Machine-learning estimates

an ML model of a dielectric-dependent hybrid+SOC gives the interface of SrZrO3 with CaTiO3 on a (001) SrTiO3 substrate (remark: this method failed a lab check) a valence band offset (SrZrO3 relative to CaTiO3) of -0.52 eV.

an ML model of a dielectric-dependent hybrid+SOC gives the interface of β-(In0.125Ga0.875)2O3 with β-AlGaO3 on a (001) β-Al0.25Ga1.75O3 substrate (remark: this method failed a lab check) a valence band offset (β-In0.25Ga1.75O3 relative to β-AlGaO3) of 0.13 eV.

an ML model of a dielectric-dependent hybrid+SOC gives the interface of LaAl0.25Y0.75O3 with KTaO3 on a (001) Ba0.5Pb0.5TiO3 substrate (remark: this method failed a lab check) a valence band offset (LaAl0.25Y0.75O3 relative to KTaO3) of 0.11 eV.

an ML model of a dielectric-dependent hybrid+SOC gives PbHf0.5Ge0.5O3/Sr0.5Pb0.5TiO3 on LaAlO3(001) (remark: this method failed a lab check) a valence band offset (PbHf0.5Ge0.5O3 relative to Sr0.5Pb0.5TiO3) of -0.31 eV.